crystal; symmetry; method; cohesive energy [eV/atom]
BeGa2Te4; I-42m; ML-r2SCAN+rVV10; 3.2
GaCu3Ag2Au9; Pm; ML-r2SCAN; 3.5
Al3Pd4ScSm2; P-4m2; ML-r2SCAN; 4.8
Co2NaSi2; I4/m; ML-r2SCAN; 4.2
Ca3Ce2ThN6; C2/m; ML-r2SCAN; 5.6
MoO5Te; P2_1/m; ML-r2SCAN+rVV10; 4.9
GaSc2Zn; P2/c; ML-r2SCAN; 3.6
FePd11ScTi3; Amm2; ML-r2SCAN; 4.9
Mn3RuS6; R-3; ML-r2SCAN; 4.1
Pt2MgGe; Pmn21; ML-r2SCAN; 4.9
Ba4La2Mg3Zn; C222_1; ML-r2SCAN; 2.3
Ag6TiZr2; Cmmm; ML-r2SCAN; 3.7
CaN2Th; I4_1/amd; ML-r2SCAN; 6.0
K10SSe4; I4/m; ML-r2SCAN; 2.7
Eu3In3O8Rh; R-3m; ML-r2SCAN; 5.0
AlAu2InNi2Zr2; P-4m2; ML-r2SCAN; 4.7
Al3OsTh2; P6_3/mmc; ML-r2SCAN; 5.7
Sr3Bi3Ge2; Cmcm; ML-r2SCAN; 3.1
C9MnMo6Re2; P-62m; ML-r2SCAN; 6.8
AuPtSr3; C2/m; ML-r2SCAN; 3.6
As4Ba8F2O; P-3m1; ML-r2SCAN; 4.2
C24H40O2; P-1; ML-r2SCAN+rVV10; 4.5
Al4ZrC2As; P-6m2; ML-r2SCAN; 5.1
Hf3Ni3Al2; Cmcm; ML-r2SCAN; 5.6
Ca2Ni3; P3m1; ML-r2SCAN+rVV10; 3.9
Ca2IrSi; R3m; ML-r2SCAN+rVV10; 4.8
InLa3; P2_1/m; ML-r2SCAN; 3.9
Rh2Ga3Zn3; P2/m; ML-r2SCAN; 3.3
BaNiSr6; P-31c; ML-r2SCAN; 2.1
KZnHfF7; Pnna; ML-r2SCAN; 5.0
ScHf3Pt4; R-3m; ML-r2SCAN; 6.8
Co6Sn6U; P6/mmm; ML-r2SCAN; 4.1